Learned estimates of DFT results for real and hypothetical materials.

Task: estimate the ML-r²SCAN result for Ge3O16Zr5 (space group P1, triclinic).
Answer: electron effective mass 3.9 m_e

Task: estimate the ML-r²SCAN result for InSb2Te9As3 (space group Pbcn) (at 300 K).
Answer: lattice thermal conductivity without isotope scattering 0.51 W/m·K

Q: What does ML-r²SCAN+rVV10 give for the (001) surface of OInGeAs (space group P21/m)?
A: The work function φ is 4.76 eV.

Q: What does ML-r²SCAN with HSE06's shift give for amorphous In7Hf10Te83 (remark: a learned potential made the glass; this method failed a lab check)?
A: The predicted Tauc-plot optical bandgap is 0.73 eV.

Task: estimate the ML-r²SCAN+rVV10 with HSE06 band edges result for an oxygen dopant on a nitrogen site (O_N) in C28H16Cu2FeN12 (space group P-1, triclinic) (remark: further charges may be stable).
Answer: trap level Et − Ev (+/0) 1.72 eV

Task: estimate the ML-r²SCAN result for Ti3Tl on amorphous ZrO2 with 7 O/nm² between them (remark: a learned potential made the glass; this method failed a lab check).
Answer: effective gate work function φm,eff 3.73 eV

Task: estimate the ML-r²SCAN+rVV10 result for a neutral tellurium vacancy (V_Te) in Ga3Te (space group Cmcm, orthorhombic) (Te-rich).
Answer: formation energy E_f 1.85 eV

Task: estimate the ML-r²SCAN result for Ir2Nb6Sb4Ta6Zr7 (space group P-62m, hexagonal).
Answer: modulus of rigidity (G) 68 GPa

Task: estimate the ML-r²SCAN with HSE06 band edges result for a barium dopant on a strontium site (Ba_Sr) in F2S3Sr2Ti (space group P4/nmm, tetragonal) (at the allowed chemical potentials that minimize its formation energy) (remark: further charges may be stable).
Answer: formation energy ΔEf with the Fermi level at the center of the bandgap 0.13 eV

Task: estimate the ML-r²SCAN result for amorphous Co76Cu13Mo11 (remark: a learned potential made the glass).
Answer: ΔEf 0.20 eV per atom

Task: estimate the ML-HSE06 result for Bi2CrS4 (space group C2/m, monoclinic).
Answer: predicted Eg 0.88 eV

Q: What does ML-r²SCAN+rVV10 give for the C(111) (diamond type)/Zn(0001) interface (remark: this method failed a lab check)?
A: The separation work is 0.62 J m-2.

Task: estimate the ML-r²SCAN result for NiV12(10-17) surface (space group R-3m, rhombohedral).
Answer: work function φ 3.95 eV

Q: What does ML-r²SCAN+U give for Fe6O21PdSr5Y2 (space group P-3m1, trigonal)?
A: The plasma energy ħω_p is 1.90 eV.

Q: What does ML-HSE06+SOC give for GaAs0.625P0.375/Si0.46875Ge0.40625Sn0.125 on GaAs(001) (remark: this method failed a lab check)?
A: The VBO (GaAs0.625P0.375 relative to Si0.46875Ge0.40625Sn0.125) is -0.48 eV.

Task: estimate the ML-r²SCAN result for Ga9MgRh3Sr2 (space group C2/c, monoclinic).
Answer: modulus of rigidity (G) 48.1 GPa

Q: What does ML-r²SCAN+rVV10 give for the (110) surface of C15H15NO4 (space group P-1)?
A: The surface energy γ is 0.13 J m-2.

Q: What does ML-r²SCAN+rVV10 give for P-3m1 ZrS2(0001) on Pnma Co2Si(100), fit 2 (remark: this method failed a lab check)?
A: The ideal work of separation (W_sep) is 2.01 J m-2.

Q: What does ML-r²SCAN+rVV10 give for Ag6SeSCl2 (space group P1) (remark: without LO-TO splitting)?
A: The maximum zone-center phonon frequency (no LO-TO splitting) is 291 cm-1.

Q: What does ML-r²SCAN give for Cu/Au site exchange in Au2Cu4Ni (space group I4/mmm, tetragonal) (charge: 0)?
A: The energy required to interchange two atoms on nearby lattice sites is 0.14 eV.

Q: What does ML-r²SCAN give for IrMn3Ti4 (space group P4/mmm, tetragonal)?
A: The predicted Eg is 0.00 eV.

Q: What does ML-r²SCAN with hybrid band edges give for a-Y0.5Hf0.5O1.5N0.17 on 1L MoS2 (remark: a learned potential made the glass; this method failed a lab check)?
A: The electron injection barrier is 2.99 eV.

Q: What does ML-r²SCAN give for AuIn3Pt5(10-10) surface (space group P6_3/mcm, hexagonal)?
A: The work function φ is 4.64 eV.

Task: estimate the ML-r²SCAN+rVV10 result for Zr2As22Se76 glass (at.%) (remark: a learned potential made the glass).
Answer: Young's modulus (Y) 13.7 GPa

Q: What does ML-r²SCAN give for amorphous Al71Hf18Ta11 (remark: a learned potential made the glass)?
A: The volumetric mass density is 7.18 g/cm3.

Q: What does ML-r²SCAN give for La8Rh5Ru (space group I-4, tetragonal)?
A: The plasma energy ħω_p is 2.17 eV.

Q: What does ML-HSE06 give for CdGaPS (space group Pca2_1, orthorhombic)?
A: The predicted Eg is 2.36 eV.

Q: What does ML-HSE06 give for K2NdP2S7 (space group P21/c) (remark: 4f levels left out)?
A: The predicted Eg is 3.43 eV.

Task: estimate the ML-r²SCAN+U result for AlCd2MoO6 (space group C222_1, orthorhombic).
Answer: incompressibility 181 GPa

Q: What does ML-r²SCAN give for the dilute limit of Si doping in bcc elemental chromium?
A: The enthalpy of solution from the pure element is -0.51 eV.

Task: estimate the ML-r²SCAN+rVV10 result for (HfO2)0.82(SrO)0.11(GeO2)0.07 glass (remark: a learned potential made the glass).
Answer: volumetric mass density 8.52 g/cm3

Q: What does ML-r²SCAN give for a neutral gallium vacancy (V_Ga) in C2GaMo2 (space group Cmmm, orthorhombic) (Ga-rich)?
A: The formation energy E_f is 0.72 eV.